Surrogate-model predictions

bixbyite In2O3 (Ia-3), Fe_i defect in the first coordination shell of interstitial Cr by estimated HSE06 (remark: shallow levels aren't counted) → transition level above valence band (+3/+2) 1.47 eV
monoclinic ZrO2, Fe_i interstitial beside Ca at a Zr site by surrogate HSE06 (remark: shallow levels aren't counted) → ε(+3/+1) referenced to the valence band edge 0.57 eV
rutile SnO2 (P42/mnm), Si on Sn's site next to Y on Sn's site by estimated HSE06 (remark: shallow levels aren't counted) → ε(+1/0) referenced to the valence band edge 0.57 eV
HfO2 (Pca21), P on the O sublattice next to the Zr-on-Hf substitution by surrogate HSE06 (remark: shallow levels aren't counted) → position of the +5/+3 level above the VBM 2.01 eV
α-quartz SiO2, substitutional Sn on the Si site as a nearest neighbour of Y occupying one Si site by ML-predicted HSE06 (remark: shallow levels aren't counted) → ε(0/-1) above the valence band maximum 2.28 eV
4H-SiC, complex of a beryllium atom occupying a silicon site and a nitrogen interstitial by ML-HSE06 (remark: shallow levels aren't counted) → 0/-1 level, VBM-referenced 1.41 eV
α-quartz GeO2 (P3121), V_Ge-Be_i pair by surrogate HSE06 (remark: shallow levels aren't counted) → transition level above valence band (0/-2) 4.36 eV
α-Ge, nearest-neighbor pair of an O interstitial and a Zn_Ge substitution by estimated HSE06 (remark: shallow levels aren't counted) → -1/-2 charge-state transition energy above the VBM 0.1 eV
beta-Ga2O3 (C2/m), Ca-on-Ga substitution and the C interstitial on neighbouring sites by surrogate HSE06 (remark: shallow levels aren't counted) → (0/-1) level measured from the valence band maximum 3.64 eV
crystalline InGaZnO4, with Ga and Zn ordered in rows, 1NN complex of substitutional Y on the Ga site with the Mn_In substitutional defect by surrogate HSE06 (remark: shallow levels aren't counted) → +2/+1 level, VBM-referenced 0.25 eV
HfZrO4 (Pc), C in place of one O atom paired with a Cu_Zr substitution, an ordered alloy by estimated HSE06 (remark: shallow levels aren't counted) → ε(+2/+1) − E_V 2.65 eV
sapphire (Al2O3), substitutional Sc on the Al site and the Ta-on-Al substitution on neighbouring sites by estimated HSE06 (remark: shallow levels aren't counted) → E(+1/0) − E_VBM 5.64 eV